Machine-learning estimates, not calculations

We ran ML-r²SCAN+rVV10 on B2 PrMg(100) on a tetragonal CuInSe₂(101) substrate (remark: this method failed a lab check: work of separation) and found that its interface separation energy is 2.33 J m⁻².